Machine-learning estimates, not calculations

With ML-predicted HSE06, we obtain for a defect pair of a vanadium interstitial defect and a H interstitial defect in rutile germanium(IV) oxide in P4_2/mnm (remark: shallow levels aren't counted) an E_c − ε(3+/2+) of 1.53 eV.
Calculations on the nearest-neighbour configuration of one B atom in place of a host Hf atom and a single Cu interstitial in monoclinic HfO2 in P21/c with ML-estimated HSE06 (remark: shallow levels aren't counted) yield a ε(-1/-2) measured down from the conduction band edge of 0.89 eV.